These calculated values have been blurred a little, so none is exact

We ran approximate HSE06 on carbon on the oxygen site next to a molybdenum atom occupying an indium site in bixbyite In2O3 (remark: C_O–Mo_In(+6) has rearranged away from the named sites; C_O–Mo_In(+6) may not be converged; the host may rearrange around C_O–Mo_In(+6); a level of C_O–Mo_In may be missing) and found that its +6/+3 ionization level above the VBM is 0.93 eV. We ran approximate HSE06 on the S_C-N_i pair in 4H-SiC (remark: N_i can rearrange into a lower defect) and found that its pair binding energy for a Fermi level at mid-gap is 0.71 eV. We ran approximate HSE06 on W at a Hf site next to a Zr_Hf substitution in monoclinic HfO2 (remark: some electrons of W_Hf–Zr_Hf(-3) may be the host's own; some electrons of W_Hf(-3) may be the host's own) and found that its binding energy of the complex formed via W_Hf(-3) + Zr_Hf(0) → W_Hf–Zr_Hf(-3) is 0.15 eV. We ran approximate HSE06 on a complex of Al in place of one Sn atom and N replacing an O atom in rutile SnO2 and found that its binding energy of the pair in charge state -1 is -0.1 eV.